# Neural-network predictions for known or invented materials (not first-principles results)

We ran ML-r²SCAN on the (011) surface of Pt5Si in C2/m, #12 and found that its surface energy is 1.6 J/m2.